Estimated by a model fitted to DFT

Task: estimate the estimated HSE06 result for an O vacancy paired with a Cu interstitial in β-Ga2O3 (remark: shallow levels aren't counted).
Answer: +3/+1 level relative to the VBM 2.17 eV

Task: estimate the ML-HSE06 result for a N atom occupying an O site beside substitutional Ga on the O sublattice in alpha-Al2O3 (space group R-3c) (remark: shallow levels aren't counted).
Answer: -2/-3 charge-state transition energy above the VBM 6.89 eV

Q: What does ML-HSE06 give for a complex of C substituting for Ga and substitutional Mg on the Ga site at nearest-neighbour separation in zinc-blende GaP (remark: shallow levels aren't counted)?
A: The transition level for -1/-2 relative to the VBM is 1.99 eV.

Task: estimate the ML-predicted HSE06 result for a single N interstitial paired with the Be-on-Si substitution at nearest-neighbour distance in 4H-SiC (remark: shallow levels aren't counted).
Answer: E(-1/-2) − E_VBM 2.58 eV

Q: What does ML-HSE06 give for the Br_O-Mn_La pair in hexagonal La2O3 (remark: shallow levels aren't counted)?
A: The +2/+1 ionization level above the VBM is 1.42 eV.

Task: estimate the estimated HSE06 result for B on the Hf sublattice directly beside the Ta-on-Hf substitution in ferroelectric orthorhombic HfO2 (remark: shallow levels aren't counted).
Answer: ε(-1/-2) referenced to the valence band edge 5.09 eV

Task: estimate the ML-HSE06 result for P on B's site next to Ta on B's site in c-BN (remark: shallow levels aren't counted).
Answer: transition level above valence band (+1/0) 4.25 eV

Q: What does surrogate HSE06 give for a complex of one Au atom in place of a host C atom and the As_C substitutional defect at nearest-neighbour separation in diamond (remark: shallow levels aren't counted)?
A: The -1/-2 level relative to the VBM is 4.55 eV.

Task: estimate the ML-HSE06 result for a single H interstitial and Ba at a site normally held by Si on neighbouring sites in alpha-quartz SiO2 (space group P3221) (remark: shallow levels aren't counted).
Answer: transition level above valence band (-1/-3) 7.54 eV

Task: estimate the ML-predicted HSE06 result for substitutional Nb on the Ga site in the first coordination shell of Fe occupying one Ga site in wurtzite GaN (remark: shallow levels aren't counted).
Answer: (0/-1) level measured from the valence band maximum 3.06 eV

Q: What does surrogate HSE06 give for one H atom in an interstitial position adjacent to a single Fe interstitial in silicon (remark: shallow levels aren't counted)?
A: The +1/0 level, VBM-referenced is 0.05 eV.

Task: estimate the ML-HSE06 result for substitutional S on the O site immediately neighbouring a single Y interstitial in bixbyite Y2O3 (remark: shallow levels aren't counted).
Answer: location of ε(+3/+2) above the valence band edge 4.21 eV

Task: estimate the ML-HSE06 result for the Mg_Zr-Re_Zr pair in Hf0.5Zr0.5O2 in hafnia's polar orthorhombic form, with Hf and Zr in alternate (001) planes (remark: shallow levels aren't counted).
Answer: 0/-1 charge-state transition energy above the VBM 3.15 eV

Task: estimate the ML-predicted HSE06 result for the 1NN complex of Ti substituting for Zr with the Cr_i defect in monoclinic ZrO2 (remark: shallow levels aren't counted).
Answer: E(-1/-2) − E_VBM 4.94 eV

Q: What does ML-estimated HSE06 give for the Ga_Ti-Se_O pair in rutile TiO2 (space group P42/mnm) (remark: shallow levels aren't counted)?
A: The transition level above valence band (+5/+3) is 0.47 eV.

Q: What does ML-estimated HSE06 give for the Hf_Ga-V_As pair in zinc-blende GaAs (space group F-43m) (remark: shallow levels aren't counted)?
A: The 0/-1 ionization level above the VBM is 1.09 eV.

Task: estimate the surrogate HSE06 result for the nearest-neighbour pair of the V_Se defect and an interstitial Li atom in 2H-WSe2 (remark: shallow levels aren't counted).
Answer: 0/-1 ionization level above the VBM 1.39 eV

Q: What does ML-estimated HSE06 give for Zn replacing a Ga atom next to an extra, interstitial N atom in zinc-blende GaSb (space group F-43m) (remark: shallow levels aren't counted)?
A: The E(0/-2) − E_VBM is 0.51 eV.